Machine-learning estimates for materials that may not exist:

1. Rb2LaBiSe4 in P2/m, missing Bi atom (v_Bi): ML-r2SCAN with HSE06 band edges (remark: further charges may be stable) trap level Et − Ev (0/−) 0.71 eV
2. CaAgSbTe3 in P21/m, Ag antisite on the Ca site (Ag_Ca): ML-r2SCAN+rVV10 with HSE06 band edges (remark: further charges may be stable) trap level Et − Ev (0/−) 0.00 eV
3. Ge(SO3)2 in P21/c, N on O's site: ML-HSE06 (remark: further charges may be stable) trap level Et − Ev (0/−) 2.76 eV
4. CuHgSBr in Pmma, missing Hg atom (v_Hg): ML-HSE06 (remark: further charges may be stable) trap level Et − Ev (0/−) 0.39 eV
5. NaErSe2 in R-3m, substitutional Sn on the Na site (Sn_Na): ML-r2SCAN+rVV10 with HSE06 band edges (remark: further charges may be stable; 4f levels left out) trap level Et − Ev (0/−) 2.01 eV
6. NaAsF6 in R-3, O on As's site: ML-r2SCAN with HSE06 band edges (remark: further charges may be stable) trap level Et − Ev (0/−) 4.79 eV
7. WSeS in R3m, Se vacancy: ML-r2SCAN+rVV10 with HSE06 band edges (remark: further charges may be stable) trap level Et − Ev (0/−) 1.02 eV
8. LiThAgAs2 in P3m1, As vacancy: ML-DD-RSH-CAM (remark: further charges may be stable) trap level Et − Ev (0/−) 1.21 eV
9. Sr(OCN)2 in C2/c, native N interstitial (N_i): ML-HSE06 (remark: further charges may be stable) trap level Et − Ev (0/−) 3.02 eV
10. Mg3ZnTe4 in P-4m2, missing Te atom (v_Te): ML-DD-RSH-CAM (remark: further charges may be stable) trap level Et − Ev (0/−) 2.89 eV
11. SiO2 in C2/c, substitutional As on the Si site (As_Si): ML-DD-RSH-CAM (remark: further charges may be stable) trap level Et − Ev (0/−) 6.76 eV
12. KNa5AlAs3 in P-1, substitutional C on the As site (C_As): ML-r2SCAN+rVV10 with HSE06 band edges (remark: further charges may be stable) trap level Et − Ev (0/−) 0.86 eV
13. As2Te3 in C2/m, substitutional O on the As site (O_As): ML-r2SCAN+rVV10 with HSE06 band edges (remark: further charges may be stable) trap level Et − Ev (0/−) 0.21 eV
14. CdIn2TeAs4 in I-42m, substitutional Mg on the In site (Mg_In): ML-HSE06 (remark: further charges may be stable) trap level Et − Ev (0/−) 0.01 eV
15. CuSc7O12 in R-3, Au on O's site: ML-r2SCAN with HSE06 band edges (remark: further charges may be stable) trap level Et − Ev (0/−) 2.40 eV
16. SnGeO4 in I41md, substitutional Al on the Ge site (Al_Ge): ML-r2SCAN with HSE06 band edges (remark: further charges may be stable) trap level Et − Ev (0/−) 0.82 eV
17. KMgF3 in Pm-3m, Li on Mg's site: ML-r2SCAN with HSE06 band edges (remark: further charges may be stable) trap level Et − Ev (0/−) 2.51 eV
18. Hf3N4 in I-43d, F on Hf's site: ML-HSE06 (remark: further charges may be stable) trap level Et − Ev (0/−) 0.58 eV
19. Mg4TeSe2S in R3m, missing Te atom (v_Te): ML-DD-RSH-CAM (remark: further charges may be stable) trap level Et − Ev (0/−) 2.67 eV
20. InGa3As4 in P-43m, substitutional Ni on the Ga site (Ni_Ga): ML-HSE06 (remark: further charges may be stable) trap level Et − Ev (0/−) 0.10 eV
21. Ca2(Se2O5)(SeO3) in P-1, substitutional Li on the Ca site (Li_Ca): ML-r2SCAN with HSE06 band edges (remark: further charges may be stable) trap level Et − Ev (0/−) 1.49 eV
22. HoTaO4 in C2/c, P on O's site: ML-HSE06 (remark: further charges may be stable; 4f levels left out) trap level Et − Ev (0/−) 3.17 eV
23. CuGa3As2Te2 in P-4m2, Cu antisite on the Ga site (Cu_Ga): ML-r2SCAN with HSE06 band edges (remark: further charges may be stable) trap level Et − Ev (0/−) 0.01 eV
24. Tl2CaS2 in R-3m, missing S atom (v_S): ML-DD-RSH-CAM (remark: further charges may be stable) trap level Et − Ev (0/−) 1.73 eV
25. CsScMo2O8 in P-3m1, substitutional Zn on the Sc site (Zn_Sc): ML-DD-RSH-CAM (remark: further charges may be stable) trap level Et − Ev (0/−) 2.55 eV
26. Sb2Se3 in C2/m, substitutional Mg on the Sb site (Mg_Sb): ML-DD-RSH-CAM (remark: further charges may be stable) trap level Et − Ev (0/−) 0.00 eV
27. Ag3AsO4 in Pmn21, substitutional Cl on the O site (Cl_O): ML-r2SCAN with HSE06 band edges (remark: further charges may be stable) trap level Et − Ev (0/−) 1.18 eV
28. LiTaGa2O6 in Pmn21, substitutional Y on the Ta site (Y_Ta): ML-r2SCAN with HSE06 band edges (remark: further charges may be stable) trap level Et − Ev (0/−) 1.20 eV
29. Ag2HgGeTe2S2 in C2, substitutional Sb on the Ge site (Sb_Ge): ML-HSE06 (remark: further charges may be stable) trap level Et − Ev (0/−) 0.84 eV
30. Hf2Pd2AlSb in I-42d, substitutional Ge on the Sb site (Ge_Sb): ML-DD-RSH-CAM (remark: further charges may be stable) trap level Et − Ev (0/−) 0.00 eV
31. Be2ZnSe2S in Cmc21, substitutional N on the Se site (N_Se): ML-DD-RSH-CAM (remark: further charges may be stable) trap level Et − Ev (0/−) 0.35 eV
32. MgZnSeS in R3m, substitutional Li on the Zn site (Li_Zn): ML-DD-RSH-CAM (remark: further charges may be stable) trap level Et − Ev (0/−) 0.65 eV